ML-r2SCAN+rVV10 gives cubic Bi2TeS6 (Im-3m) a heat of formation of 0.0 eV per atom. ML-r2SCAN meta-GGA predicts that the (010) surface of SrNbO3 (Pnma) has a surface energy per unit area of 1.3 J/m². ML-HSE06 hybrid DFT gives tetragonal Sr3Al3Ga3Se4S8 (P4/nbm) a predicted E_gap of 3.6 eV. ML-r2SCAN with HSE06 band edges gives RuGa on AlSb(001) (remark: this method failed a lab check) an Ec − EF at the interface of 1.1 eV. ML-r2SCAN meta-GGA predicts that Fe2SeO4 (Pnma) has an εs of 12. ML-r2SCAN+rVV10 predicts that the LiP2Cl bilayer (remark: this method failed a lab check) has an interlayer separation energy of 0.27 J/m². ML-r2SCAN+U predicts that the (102) surface of KH4C2PO6 (P21) has an IP of 6.5 eV. ML-r2SCAN+rVV10 gives monoclinic Cu2As4S3Cl2 (P2_1/m) a K0 of 25 GPa.